Source of all values: a machine-learned model estimating the named method's output, not calculations or measurements. Some random noise has been added.

In the case of the nickel-scandium pair (Ni_i–Sc_i) in Si, the Eb (neutral pair from neutral constituents, positive = bound) from surrogate DFT-HSE06 is 1.33 eV.
The binding energy (positive if they attract) (between neutral defects) for the Pd_Ge–Re_Ge pair in diamond-cubic germanium (Fd-3m), according to surrogate DFT-HSE06, is 0.5 eV.
This section concerns interstitial F next to interstitial vanadium in zinc-blende SiGe (F-43m, an ordered alloy), whose binding energy (positive if they attract) (between neutral defects) in surrogate DFT-HSE06 is about 1.47 eV.
Estimated attachment energy (one extra neutral interstitial joining a neutral cluster, positive if bound) for the defect in diamond cubic elemental silicon (Fd-3m, no. 227) made by adding a single Ag interstitial to a vacancy decorated with one N on adjacent substitutional sites (surrogate DFT-HSE06): about 4.2 eV.
When a complex of a Cr substitutional and a Ta substitutional in diamond-cubic germanium is treated with surrogate DFT-HSE06, the pair binding energy (> 0 is attractive) for neutral defects is 1.9 eV.
If you need the E_b (neutral defects, energy released on pairing) for F on Ge's site next to interstitial N in diamond-cubic Ge (Fd-3m), surrogate DFT-HSE06 gives 2.60 eV.
Evaluating the binding energy of the complex (isolated defects minus complex) for neutral pair from neutral constituents for the (Znᵢ + C_Ge) complex in zinc-blende Si₀.₅Ge₀.₅ (compositionally ordered alloy) with surrogate DFT-HSE06 gives about 1.0 eV.
Next is a single Ti interstitial trapped by a vacancy with two Sb on neighbouring lattice sites in diamond cubic Si, where surrogate DFT-HSE06 puts the sequential binding energy (energy with which the preformed neutral cluster holds one further neutral interstitial) at 2.11 eV.
Surrogate DFT-HSE06 | a Cu–Zn defect pair (Cu_i–Zn_i) in diamond cubic Si | binding energy (positive if they attract) (between neutral defects) | 0.59 eV
In surrogate DFT-HSE06, the binding energy (positive if they attract) (between neutral defects) associated with Se on Si's site next to interstitial Au in zinc-blende SiGe (F-43m, an ordered alloy) is about 1.1 eV.
In surrogate DFT-HSE06, the attachment energy (one extra neutral interstitial joining a neutral cluster, positive if bound) associated with the complex formed when an interstitial Au atom joins a monovacancy with three Sn substituted in its first shell in diamond cubic Si is about 3.5 eV.
